Estimates, from a fitted model

# ML-estimated Debye temperature [K]; ML-estimated formation enthalpy [eV atom⁻¹]; ML-estimated highest zone-centre phonon frequency [cm⁻¹]; ML-estimated melting point [K]; ML-estimated thermal conductivity [W/(m K)]
HoO$_{2}$ = 420 -3.39 786 2451 5.2
CrAs$_{2}$ = 430 -0.22 319 1324 6.4
Hf$_{2}$Co = 210 -0.35 203 1540 9
ZrTaTiN3 = 600 -1.64 600 2955 27
NbPbSe$_{2}$ = 160 -0.82 259 1393 6.3
YbPdBi (P63mc) = 160 -0.88 152 1399 5.0
Ba$_{0.9}$Ce$_{0.1}$AlGe = 260 -0.59 369 1405 3.4
DyB2Rh2C (I4/mmm) = 370 -0.61 1108 2023 22
K$_{3}$Li$_{6}$Pr$_{2}$Sb$_{5}$ = 250 -0.84 339 1325 1.8
ErWSi = 300 -0.55 366 2213 7.7
Zr4Pt2Se = 210 -1.10 249 1926 2.1
PbBe$_{13}$ = 750 0.04 816 1632 45
LaCuYb$_{2}$ = 140 -0.16 146 836 6.0
V0.2Cr0.8SiTe3 = 220 -0.34 513 1059 1.0
Ba$_{3}$ZnPtO$_{6}$ = 320 -2.24 601 1752 1.3
K$_{2}$CoBr$_{4}$ = 150 -1.48 228 740 1.0
Ca$_{2}$N$_{2}$Al = 550 -1.17 761 1684 7.4
Gd2PFeO6 = 420 -3.05 904 1778 2.4
In$_{3}$Ge = 140 -0.03 134 445 36
YFePO = 420 -2.13 552 1919 5.2
ScCGe = 480 -0.47 743 1736 25
SrCu$_{7}$Ge$_{6}$ = 330 -0.16 271 1085 31
TiAs$_{2}$ = 440 -0.71 311 1522 5.9
NFO = 180 -0.34 1730 169 1.9